the Ta₃Al₂Te (210) surface (space group P4₁32) was studied in ML-r2SCAN+rVV10, where its work function equals 4.11 eV.

Within ML-r2SCAN, the ScAl (111) surface (space group Pm3̄m) is found to have a work function of 3.85 eV.

Within ML-r2SCAN, the (120) surface of La2Zn3Al5 (space group Ibam) is found to have a work function of 3.87 eV.

Within ML-r2SCAN, the YRh₂B₂N (114) surface (space group I4/mmm) is found to have a work function of 3.93 eV.